Estimates for ideal, clean interfaces

formula, functional, remark, ideal work of separation (W_sep) [J m⁻²]
orthorhombic LaGaO3(100) with a cubic VIr3(110) overlayer, surrogate r2SCAN+rVV10, this method failed a lab check: work of separation, 2.81